{"formula": "orthorhombic Li4Ti3Cu4", "sg": "Immm", "xc": "ML-r2SCAN", "K_0 [GPa]": 70}
{"formula": "rhombohedral Hf2CN", "sg": "R-3m", "case": "(01-18) face", "xc": "ML-r2SCAN", "work function [eV]": 2.72}
{"formula": "orthorhombic Li10Hg2Se7", "sg": "Fmm2", "xc": "ML-HSEsol", "estimated bandgap [eV]": 2.42}
{"formula": "1L-ZrS3 in contact with Pd(100)", "xc": "ML-r2SCAN+rVV10", "unrelaxed work of separation W_sep [J/m2]": 2.33}